Machine-learning estimates, not calculations

Crystal & Symmetry & Case & Functional & Migration barrier [eV] \\
\hline
SiC & F-43m, no. 216 & V_Si-mediated Y_Si diffusion, 3C, neutral & estimated HSE06 hybrid DFT & 5.64 \\
TiSi₂ & Fddd, no. 70 & V_Si-mediated Nb_Si diffusion, C54 & ML-estimated r2SCAN meta-GGA & 1.52 \\
ZnTe & F-43m, no. 216 & interstitial Ru (Ruᵢ) diffusion, zinc-blende, +2 charge state & estimated r2SCAN meta-GGA & 1.12 \\
ZrO₂ & P4₂/nmc, no. 137 & interstitial Au (Auᵢ) diffusion, tetragonal, -1 charge state & ML-HSE06 hybrid DFT & 1.23 \\
BN & P6₃/mmc, no. 194 & interstitial I (Iᵢ) diffusion, hexagonal, -1 charge state & ML-r2SCAN meta-GGA & 0.3 \\
HfO₂ & Pca2₁, no. 29 & interstitial Au (Auᵢ) diffusion, polar orthorhombic, +1 charge state & ML-estimated HSE06 hybrid DFT & 1.23 \\
Al2O3 & R-3c & Zr migration by the interstitial mechanism, corundum, charge 0 & estimated HSE06 hybrid DFT & 2.17 \\
Y3Al5O12 & Ia-3d & As migration by the vacancy mechanism, garnet, on O's site, paired with a vacancy of O, charge +3 & ML-r2SCAN meta-GGA & 1.96 \\
Si₃N₄ & P6₃/m, no. 176 & interstitial Se (Seᵢ) diffusion, β-phase, neutral & surrogate HSE06 hybrid DFT & 0.34 \\
SnO2 & P42/mnm & Re migration by the vacancy mechanism, rutile, on Sn's site, paired with a vacancy of Sn, charge -1 & ML-predicted r2SCAN meta-GGA & 3.52 \\
WSe₂ & P6₃/mmc, no. 194 & interstitial vanadium diffusion, bulk 2H, +1 charge state & estimated r2SCAN meta-GGA & 1.29 \\
Cu₂O & Pn-3m, no. 224 & interstitial N (Nᵢ) diffusion, cuprite, +3 charge state & ML-estimated r2SCAN meta-GGA & 0.85 \\